Estimated by a model fitted to DFT

| compound | system | theory | migration barrier [eV] |
|---|---|---|---|
| rutile stannic oxide | potassium hopping between interstitial positions, q=+1 | estimated HSE06 | 0.36 |